# Values estimated by a neural network (not simulated directly)

- CoRuGaGe (F-43m): ML-r2SCAN meta-GGA spectral reflectance R(λ) at 450 nm 47 %
- Ba2Sc3Al5Sn (P-6m2): ML-r2SCAN meta-GGA spectral reflectance R(λ) at 450 nm 50 %
- BaIr2ZnGa (I-4m2): ML-r2SCAN meta-GGA spectral reflectance R(λ) at 450 nm 54 %
- Sr2PtO4 (I4/mmm): ML-r2SCAN meta-GGA spectral reflectance R(λ) at 450 nm 17 %